Approximate values: calculated results with some random noise added.

For the conduction band offset ΔE_c (positive if lower in InSb) of InSb/In0.75Ga0.25Sb on a (110) InSb substrate (remark: a layer has next to no gap), approximate HSE06 with spin–orbit coupling yields about -0.21 eV.
With the approximate HSE functional, the metastable transition level ε(0/1+) measured down from the CBM for interstitial oxygen next to a boron-for-carbon substitution (O_{i}–B_{C}) in 4H-SiC works out to about 1.6 eV.
[approximate r²SCAN] The transition level ε(3+/4+) measured from the VBM for interstitial fluorine next to a carbon-for-oxygen substitution (F_{i}–C_{O}) in monoclinic HfO2 (P21/c, No. 14) (remark: C_O–F_i(+4) can rearrange into a lower defect; C_O–F_i(+3) can rearrange into a lower defect; C_O–F_i can rearrange into a lower defect) is 1.51 eV.
The predicted transition level ε(0/1+) measured down from the CBM for interstitial iron next to substitutional carbon (Fe_{i}–C_{Si}) in Si, using approximate HSE, is about 0.1 eV.
For a carbon-for-oxygen substitution next to a carbon-for-oxygen substitution (C_{O}–C_{O}) in sapphire (Al2O3) (remark: a level of C_O–C_O may be missing), approximate PBE0 gives the binding energy E_b (positive means attraction) for (C_{O}-C_{O})^0 from C_{O}^0 + C_{O}^0 as 3.81 eV.
The conduction band offset ΔE_c (positive if lower in NaBr) that approximate r²SCAN+rVV10 with HSE06 band edges assigns to TiPtGe(100) [F-43m] on a NaBr(100) [Fm-3m] substrate is 0.2 eV.
For the binding energy E_b (positive means attraction) for neutral defects for substitutional gallium next to substitutional aluminum (Ga_{Ge}–Al_{Ge}) in Ge (remark: Al_Ge–Ga_Ge(0) may not be converged), the approximate HSE value is about -0.4 eV.
The approximate r²SCAN+rVV10 functional places the W_sep for InGaP2(100) [P-4m2] [zincblende (110)] with a Ca3SnO(110) [Pm-3m] overlayer at about 1.58 J m⁻².
With approximate HSE, the migration energy barrier along the [0 0 1] direction for interstitial cobalt diffusion in α-quartz GeO2 (P3121, No. 152, q=+2, unpaired electrons: 3) is 0.23 eV.
Here the valence band offset ΔE_v (positive if lower in Cd0.375Mg0.625S) for Hg0.375Zn0.625S0.625Se0.375/Cd0.375Mg0.625S on a (001) ZnSe substrate is given by approximate HSE06 with spin–orbit coupling as 0.98 eV.
Approximate r²SCAN unrelaxed W_ad for amorphous HfO2 covered by Ta3Ru (remark: a learned potential made the glass): 3.1 J m⁻².
